Estimates, from a fitted model

For each compound: ML-estimated band gap [electron volts]; ML-estimated enthalpy of formation from the elements [eV/atom]; ML-estimated volume per atom [Å³]
Cs0.1Rb1.9Sn3Te3O9F2 3.2 -1.71 18.6
BiOI0.98Br0.02 1.8 -0.98 24
PbCu2GeO4 2.1 -1.19 14.1
Ag0.98AsCaO0.02 0.47 -0.83 21
CeSbO3 2.2 -2.74 15.8
Sc4InAgS8 1.9 -1.69 22
Na2Sb 0.74 -0.48 29
Sr2As2Se5 1.5 -1.08 27